Crystal; Symmetry; Case; Theory; Remark; Result
WN contact on CdZnTe2(110); -; -; ML-r2SCAN; -; γ_int -0.53 J/m²
Mn2P; P4/nmm, no. 129; -; ML-r2SCAN; -; estimated band gap 0.00 eV
TiFe2; Fd-3m; -; ML-r2SCAN; without LO-TO splitting; highest phonon wavenumber at q = 0 (without LO–TO splitting) 380 cm^-1
Ge3Si9N16; P-6, no. 174; -; ML-HSE06; -; estimated band gap 4.67 eV
Ge0.5Si0.5/Sn0.0625Si0.9375 interface, strained to Si0.5Ge0.5 (110); -; -; ML-HSE06 with spin–orbit coupling; this method failed a lab check; band offset VBM(Si0.5Ge0.5) − VBM(Si0.9375Sn0.0625) 0.19 eV
(101) MnSnSc2 surface; Cmcm, no. 63; -; ML-r2SCAN; -; specific surface energy 1.19 J/m²
Ag; P63/mmc, no. 194; Al as a dilute alloying solute; ML-r2SCAN; -; solution energy relative to the elemental solute -0.16 eV
Ca3ZnO4; R-3m; -; ML-r²SCAN+rVV10; -; bulk modulus B 131 GPa